Surrogate-model predictions

Q: What does estimated r2SCAN+rVV10 give for Ta-terminated ε-Fe2N-structured Ta2N(10−11) with an Ir(001) overlayer (remark: this method has passed no lab check, and failed one on pairs that react)?
A: The interface separation energy is 6.1 J m⁻².

Q: What does estimated r2SCAN+rVV10 give for Pa(101) [I4/mmm] on PaOBr3(10-1) [C2/m] (remark: this method failed a lab check: work of separation)?
A: The work of separation per unit area is 0.9 J m⁻².

Q: What does estimated r2SCAN+rVV10 give for Nb3Se4(11-20) [P63/m] on MoO2(001) [P42/mnm]?
A: The work of separation per unit area is 1.1 J m⁻².

Q: What does estimated r2SCAN+rVV10 give for Al5C3N(0001) [P63/mmc] on ZnSnF6(01-12) [R-3]?
A: The work of separation per unit area is 0.7 J m⁻².

Q: What does estimated r2SCAN+rVV10 give for TaN(100) [Fm-3m] on TlInTe2(211) [I4/mcm] (remark: this method failed a lab check: work of separation)?
A: The work of separation per unit area is 1 J m⁻².

Task: estimate the estimated r2SCAN+rVV10 result for TiSi2(010) [Fddd] on Mg3Sb2(10-11) [P-3m1] (remark: this method failed a lab check: work of separation).
Answer: work of separation per unit area 1.2 J m⁻²

Task: estimate the estimated r2SCAN+rVV10 result for FeSi(110) [P213] on NbFeSb(110) [F-43m].
Answer: work of separation per unit area 4.1 J m⁻²

Task: estimate the estimated r2SCAN+rVV10 result for P-31c Ti3O(10-10) on I-42m V3S(101).
Answer: work of separation per unit area 3.9 J m⁻²

Task: estimate the estimated r2SCAN+rVV10 result for Fm-3m Rh2P(111) on I41/amd Sn(101).
Answer: work of separation per unit area 2.2 J m⁻²

Task: estimate the estimated r2SCAN+rVV10 result for PdGa(110) [P213] on Ni3P(110) [I-4].
Answer: work of separation per unit area 2.5 J m⁻²

Q: What does estimated r2SCAN+rVV10 give for TlI(010) [Cmcm] on ZrSiO4(110) [I41/amd]?
A: The work of separation per unit area is 0.4 J m⁻².

Q: What does estimated r2SCAN+rVV10 give for YSi2(001) [I41/amd] on SmRh(110) [Pm-3m]?
A: The work of separation per unit area is 2.9 J m⁻².

Task: estimate the estimated r2SCAN+rVV10 result for Mo3B2(201) [P4/mbm] on CdS(100) [F-43m] (remark: this method failed a lab check: work of separation).
Answer: work of separation per unit area 2.3 J m⁻²

Q: What does estimated r2SCAN+rVV10 give for Ho(10-10) [P63/mmc] on TiTc(100) [Pm-3m]?
A: The work of separation per unit area is 4.1 J m⁻².

Task: estimate the estimated r2SCAN+rVV10 result for YSi2(10-11) [P6/mmm] on Ni2Ge(100) [Pnma].
Answer: work of separation per unit area 2.4 J m⁻²

Q: What does estimated r2SCAN+rVV10 give for HfMo2(111) [Fd-3m] on Co2FeAl(111) [Fm-3m]?
A: The work of separation per unit area is 5 J m⁻².

Task: estimate the estimated r2SCAN+rVV10 result for Fd-3m LiGa(100) on I23 Bi12GeO20(100) (remark: this method failed a lab check: work of separation).
Answer: work of separation per unit area 1.6 J m⁻²

Task: estimate the estimated r2SCAN+rVV10 result for W(100) [Im-3m] on NiB(010) [Cmcm].
Answer: work of separation per unit area 4.2 J m⁻²

Task: estimate the estimated r2SCAN+rVV10 result for Fm-3m Co2FeAl(110) on C2/c Cu6Sn5(100).
Answer: work of separation per unit area 2.8 J m⁻²

Task: estimate the estimated r2SCAN+rVV10 result for HoTe(100) [Fm-3m] on NaI(100) [Fm-3m] (remark: this method failed a lab check: work of separation).
Answer: work of separation per unit area 0.5 J m⁻²

Q: What does estimated r2SCAN+rVV10 give for P63/mmc Tc(10-10) on Pnnm CrB4(101)?
A: The work of separation per unit area is 4.3 J m⁻².

Q: What does estimated r2SCAN+rVV10 give for Au(111) [Fm-3m] on FeAs2(010) [Pnnm] (remark: this method failed a lab check: work of separation)?
A: The work of separation per unit area is 1.7 J m⁻².

Q: What does estimated r2SCAN+rVV10 give for CrB-structured VB(111) with a Pt(111) overlayer (remark: this method has passed no lab check, and failed one on pairs that react)?
A: The interface separation energy is 4.9 J m⁻².

Q: What does estimated r2SCAN+rVV10 give for Al(001) on MoO2(100) (tugarinovite structure) (remark: this method has passed no lab check, and failed one on pairs that react)?
A: The interface separation energy is 2.2 J m⁻².

Task: estimate the estimated r2SCAN+rVV10 result for Co2FeAl(110) [Fm-3m] on RuO2(100) [P42/mnm].
Answer: work of separation per unit area 3 J m⁻²

Q: What does estimated r2SCAN+rVV10 give for TaN(10-10) [P-6m2] on SnO2(100) [P42/mnm] (remark: this method failed a lab check: work of separation)?
A: The work of separation per unit area is 0.9 J m⁻².

Task: estimate the estimated r2SCAN+rVV10 result for Pm-3n Nb3Ge(100) on Pmc21 ScAlN2(010) [wurtzite (10-10)] (remark: this method failed a lab check: work of separation).
Answer: work of separation per unit area 3.3 J m⁻²

Q: What does estimated r2SCAN+rVV10 give for V2C(110) [Pbcn] on Ar(110) [Fm-3m] (remark: this method failed a lab check: work of separation)?
A: The work of separation per unit area is 0.2 J m⁻².

Task: estimate the estimated r2SCAN+rVV10 result for delafossite-structured PdCoO2(01−11) with a Pd(001) overlayer (remark: this method has passed no lab check, and failed one on pairs that react).
Answer: interface separation energy 2.1 J m⁻²

Q: What does estimated r2SCAN+rVV10 give for F-43m AlAs(111)A on Cmcm AgCuS(001)?
A: The work of separation per unit area is 2.1 J m⁻².

Q: What does estimated r2SCAN+rVV10 give for Im-3m W(110) on I-42d AgAlS2(103) (remark: this method failed a lab check: work of separation)?
A: The work of separation per unit area is 2.4 J m⁻².

Q: What does estimated r2SCAN+rVV10 give for LaRhO3(110) [Pnma] on RbNdO2(0001) [R-3m]?
A: The work of separation per unit area is 1 J m⁻².